Machine-learning estimates, not calculations

## MgAg(100) deposited on fcc Co(100)
ML-estimated r²SCAN+rVV10 results
work of separation: 2.52 J/m2

## LaNi2(111) deposited on FeAl3Si2(001)
ML-estimated r²SCAN+rVV10 results
work of separation: 2.89 J/m2